Task: estimate the ML-HSE06 result for the (01-15) face of Na3Ir(NO2)6 [R-3m] (from the bulk band edges).
Answer: E_vac − E_VBM 7.30 eV

Task: estimate the ML-PBEsol result for La4Ga2C [I4/mmm].
Answer: estimated E_g 0.00 eV

Q: What does ML-PBEsol give for KNiCrSe2 [I-4m2]?
A: The shear modulus of elasticity is 22.4 GPa.

Q: What does ML-r2SCAN give for Sm4N2S3 [C2/m]?
A: The hole effective mass is 0.96 m_0.

Task: estimate the ML-r2SCAN+rVV10 result for the (1 1 1) face of Ga3SbAs2 [I222].
Answer: specific surface energy 0.83 J/m^2

Q: What does ML-HSE06 give for strontium incorporated on the sulfur sublattice (SrS) in CaS [Fm-3m] (remark: further charges may be stable)?
A: The (0/+) donor level above the valence band is 2.91 eV.

Q: What does ML-r2SCAN+rVV10 give for the (10-11) surface of CsScGeBr6 [P312]?
A: The E_vac − E_VBM is 6.12 eV.

Task: estimate the ML-r2SCAN result for the (1 0 0) face of NaNiSn [Pnma].
Answer: specific surface energy 0.62 J/m^2

Task: estimate the ML-r2SCAN with HSE06 band edges result for aluminum incorporated on the silicon sublattice (AlSi) in AgCuCdSiSe4 [I-4] (under the most favorable growth conditions for the defect) (remark: further charges may be stable).
Answer: defect formation energy E^f for a mid-gap Fermi level 0.39 eV

Q: What does ML-r2SCAN+rVV10 give for the (1 1 1) face of CdMg2Se3 [Fdd2]?
A: The E_vac − E_VBM is 6.14 eV.

Q: What does ML-r2SCAN give for Mg3SiPN5 [P21/c]?
A: The ion-clamped dielectric constant (r²SCAN) is 3.99.

Q: What does ML-r2SCAN give for Ca6ZnIn3 [P21/m]?
A: The ΔH_f is -0.41 eV per atom.